Task: estimate the ML-r2SCAN+rVV10 result for the (010) surface plane of Pd₃Co₇ [C2/m].
Answer: surface energy 2.3 J/m2

Q: What does ML-DFT (r2SCAN) give for amorphous Al41Fe32Hf27 oxynitride with 15% N (remark: a learned potential made the glass)?
A: The static dielectric constant is 14.